1. cubic CdCo3N (Pm-3m): ML-r2SCAN, quasi-harmonic to first order mean linear thermal expansion at 300 K by r2SCAN 12 10⁻⁶/K
2. tetragonal PdCr (P4/mmm): ML-DFT-r2SCAN mean linear thermal expansion at 300 K 13 ppm/K